Compound, Space group, Method, Formation energy [eV/atom]
Sr3Al2Zn3Ga4Ag6, F-43m, ML-r2SCAN meta-GGA, -0.21
MnIr5, C2/m, ML-r2SCAN meta-GGA, -0.14
triclinic Ga₅CrB₆O₁₈, #2, ML-r2SCAN meta-GGA, -2.36
rhombohedral SnInIrCu, #160, ML-r2SCAN meta-GGA, -0.14
LiCr2Al3, P4/mmm, ML-r2SCAN meta-GGA, -0.11
orthorhombic Sn₂GaMg₆, #71, ML-r2SCAN meta-GGA, -0.15
CaZrPu2Zn2, P-3m1, ML-r2SCAN meta-GGA, -0.16
In3Ga2Al5Sb8As2, P1, ML-r2SCAN meta-GGA, -0.30
HfTiSiO6, R-3m, ML-r2SCAN meta-GGA, -3.26
monoclinic AgCuDy₂Ba₂Te₃S₃, #11, ML-r²SCAN+rVV10, -1.74
orthorhombic TiY₂N₂, #69, ML-r2SCAN meta-GGA, -1.54
orthorhombic ReSnO₄Br, #31, ML-r²SCAN+rVV10, -1.55
rhombohedral InCo₂₉O₄₀, #160, ML-r²SCAN+U, -1.25
hexagonal Bi₂IrTi₆, #189, ML-r2SCAN meta-GGA, -0.36
KNaPbO2, C2/m, ML-r²SCAN+rVV10, -1.43
orthorhombic TlNaBr₄, #63, ML-r²SCAN+rVV10, -0.97